Machine-learning estimates, not calculations

Task: estimate the estimated HSE06 result for Na on Hf's site next to Y on Hf's site in monoclinic HfO2 (P21/c) (remark: shallow levels aren't counted).
Answer: transition level above valence band (-1/-2) 1.17 eV

Task: estimate the ML-HSE06 result for a C–Re defect pair (CGa–ReGa) in α-gallium mononitride (remark: shallow levels aren't counted).
Answer: transition level below conduction band (+2/+1) 1.08 eV

Q: What does ML-estimated r2SCAN give for Cr hopping between interstitial positions in Al2O3 (aluminum(III) oxide) (C2/m, #12) (θ-phase, +1 charge state)?
A: The migration barrier is 0.41 eV.

Q: What does surrogate HSE06 give for K on C's site next to interstitial H in 4H-SiC (P63mc)?
A: The binding energy (positive if they attract) (K_C(+2) + H_i(+1) → K_C–H_i(+3)) is 0.8 eV.

Task: estimate the estimated HSE06 result for In on Zr's site next to Se on O's site in monoclinic ZrO2 (P21/c) (remark: shallow levels aren't counted).
Answer: transition level above valence band (+5/+3) 0.46 eV

Task: estimate the ML-HSE06 result for a C–Se defect pair (CO–SeO) in alpha-quartz silicon(IV) oxide (P3221, #154).
Answer: binding energy (positive if they attract) (between neutral defects) 1.01 eV

Q: What does surrogate HSE06 give for a vacancy–N defect pair (V_Ga–N_i) in monoclinic gallium sesquioxide (remark: shallow levels aren't counted)?
A: The transition level above valence band (-1/-2) is 2.7 eV.